Properties predicted by machine learning for possibly hypothetical materials (not calculations).

formula	symmetry	system	theory	remark	result
Y5IrIn4	P4/mmm, tetragonal	(112) surface	ML-r2SCAN	-	specific surface energy 1.1 J m-2
ordered In2CSe0.5S0.5	I-4, tetragonal	C–S exchange defect, charge: 0	ML-r2SCAN	-	total energy change on exchanging the positions of two nearby atoms 3.0 eV
NiPdO2	Pmna, orthorhombic	-	ML-r²SCAN+U	-	shear modulus 44 GPa
CoGa3 on Ge(110)	-	-	ML-r²SCAN with HSE06 band edges	this method failed a lab check	Φ_Bn 0.6 eV
CH10YFN2O6P2	Cmcm	H vacancy	ML-r²SCAN+rVV10 with HSE06 band edges	further charges may be stable	trap level E_t − E_v (0/−) 3.6 eV
SnIn3O6	P21	-	ML-r2SCAN	-	shear modulus 58 GPa
Zn2TeO5	C2/c, monoclinic	(110) surface	ML-r²SCAN+rVV10	-	ionization potential (IP) 7.4 eV
interface of MgTe0.8125S0.1875 with Cd0.875Hg0.125Te, pseudomorphic on CdTe(001)	-	-	ML-HSE06 with spin–orbit coupling	this method failed a lab check	conduction band step from the first layer to the second layer -1.0 eV